ML-HSE06 gives SnLa2SrN4 (Cmcm) a predicted bandgap energy of 1.64 eV. ML-HSE06 gives V3Ra2HP6O22 (P-1) a predicted bandgap energy of 3.17 eV. ML-DD-r²SCANH with spin-orbit coupling gives magnesium tungstate (P4/n) a predicted bandgap energy of 7.33 eV. ML-DD-r²SCANH with spin-orbit coupling predicts that Mg2AgBSe4 (Pmn21) has a predicted bandgap energy of 3.53 eV. ML-HSE06+D3 predicts that GeAsSe3F (C2/m) has a predicted bandgap energy of 1.85 eV. ML-HSE06 predicts that zirconyl carbonate (F-43m) has a predicted bandgap energy of 5.85 eV. ML-evGW0 gives W6Pd4Ni3O26 (C2/c) a predicted bandgap energy of 1.79 eV. ML-HSE06 predicts that Ir3Cd5SrO13 (P321) has a predicted bandgap energy of 0.44 eV. ML-HSE06 gives Ba2CuBi (Fm-3m) a predicted bandgap energy of 0.45 eV. ML-HSE06 predicts that ordered La2Mo0.25W0.75O6 (P-1) has a predicted bandgap energy of 3.97 eV. ML-HSE06 predicts that TaZn4Ge3Ir4Pt4 (P-4m2) has a predicted bandgap energy of 0.00 eV. ML-DD-RSH-CAM with spin-orbit coupling predicts that RbBaZrTaO6 (R-3) has a predicted bandgap energy of 5.85 eV.